{"formula": "zirconia/CrZr interface", "xc": "ML-r2SCAN", "remark": "a learned potential made the glass", "unrelaxed work of separation [J/m²]": 3.91}
{"formula": "hafnium oxide/CoIn interface", "xc": "ML-r2SCAN", "remark": "a learned potential made the glass", "unrelaxed work of separation [J/m²]": 0.45}
{"formula": "alumina/largely disordered CdZr interface", "xc": "ML-r2SCAN", "remark": "a learned potential made the glass", "unrelaxed work of separation [J/m²]": 2.45}
{"formula": "alumina/Al₃Pt interface", "xc": "ML-r2SCAN", "remark": "a learned potential made the glass", "unrelaxed work of separation [J/m²]": 1.81}
{"formula": "hafnium silicate/Bi₃Ba interface", "xc": "ML-r2SCAN", "remark": "a learned potential made the glass", "unrelaxed work of separation [J/m²]": 1.11}
{"formula": "hafnium oxide/AlSn interface", "xc": "ML-r2SCAN", "remark": "a learned potential made the glass", "unrelaxed work of separation [J/m²]": 1.55}
{"formula": "zirconia/barium monosilicide interface", "xc": "ML-r2SCAN", "remark": "a learned potential made the glass", "unrelaxed work of separation [J/m²]": 2.21}
{"formula": "alumina/Sb₃Hf interface", "xc": "ML-r2SCAN", "remark": "a learned potential made the glass", "unrelaxed work of separation [J/m²]": 0.57}